Neural-network predictions for materials that may not exist (not simulated directly).

Ge1 O4 Sr2 [P2_1/c] was studied in ML-r2SCAN, quasi-harmonic to first order, where its direction-averaged linear expansion coefficient αL(300 K) computed with the r2SCAN functional equals 11.4 ppm/K. Br6 Na1 Rb3 Ru1 [C2/m] was studied in ML-HSE06, where its estimated energy band gap equals 3.13 eV. the junction between potassium tantalate and lead hafnate, pseudomorphic on PrScO3(001) was studied in an ML model of a dielectric-dependent hybrid+SOC (remark: this method failed a lab check), where its valence band lineup (first layer measured from the second layer) equals -0.85 eV. non-crystalline (SiO2)0.79(TiO2)0.15(MgO)0.06 was studied in ML-r²SCAN (remark: a learned potential made the glass), where its formation energy per atom equals -2.94 eV atom⁻¹. Br4 Nb1 Rb1 S1 [C2] was studied in ML-HSE06, where its estimated energy band gap equals 2.60 eV. Within ML-r2SCAN+rVV10, Al1 Ga1 Se2 Sn1 Te2 [C2] is found to have a me* of 0.42 m0. The (1 1 0) facet of Mg4 O19 W6 [I23] was studied in ML-r²SCAN, where its surface energy per unit area equals 0.94 J/m^2. Within ML-r²SCAN, Ca2ZrF8 [P-3c1] (remark: without LO-TO splitting) is found to have a highest phonon wavenumber at q = 0 (without LO–TO splitting) of 556 cm-1.